Q: What does ML-r2SCAN with HSE06 band edges give for the Si(111)/ZrPd$_{3}$ interface, with P segregation (remark: this method failed a lab check)?
A: The electron barrier is 0.47 eV.

Task: estimate the ML-r2SCAN with HSE06 band edges result for the Ge(001)/MgB$_{2}$ interface (remark: this method failed a lab check).
Answer: electron barrier 0.43 eV

Q: What does ML-r2SCAN with HSE06 band edges give for the AlN(10$\bar{1}$0)/YGa$_{2}$ interface (remark: this method failed a lab check)?
A: The electron barrier is 2.42 eV.

Q: What does ML-r2SCAN with HSE06 band edges give for Mg2Cu on AlN(10-10) (remark: this method failed a lab check)?
A: The electron barrier is 2.78 eV.